Output of a DFT surrogate for known or invented materials (not calculations).

Q: What does ML-DFT (PBEsol) give for Mg₂Ga₂O₃ (P2/m, monoclinic)?
A: The estimated band gap is 0.0 eV.

Q: What does ML-r2SCAN+rVV10 give for Al₁₉Mg₁₄.₂Sr₅.₆Si₄.₃O₅₆.₉ glass (remark: a learned potential made the glass)?
A: The density is 3.2 g/cm³.

Task: estimate the ML-r2SCAN meta-GGA result for a neutral vacancy on the N sublattice in zinc germanium nitride (Pna2₁, orthorhombic) (N-rich chemical potentials).
Answer: formation energy 3.2 eV

Task: estimate the ML-HSE06 hybrid DFT result for Pb₃ZrO₈ (C2/m, monoclinic).
Answer: estimated band gap 1.6 eV

Q: What does ML-r2SCAN with HSE06 band edges give for a Pd₅B₂/AlGaN₂ (0001̄) Schottky junction (remark: this method failed a lab check)?
A: The electron barrier is 2.0 eV.

Q: What does ML-r2SCAN+rVV10 give for 1L SnS₂ supported on In (001)?
A: The unrelaxed work of separation is 0.9 J/m².

Task: estimate the ML-HSE06 hybrid DFT result for ordered Sr₂ZnW₀.₂Mo₀.₈O₆ (P1̄, triclinic).
Answer: estimated band gap 3.4 eV

Task: estimate the ML-HSE06 hybrid DFT result for the (100) surface of Rb₂Ti(SeO₄)₂·6H₂O (P2₁/c, monoclinic) (from the bulk band edges).
Answer: ionization energy 7.7 eV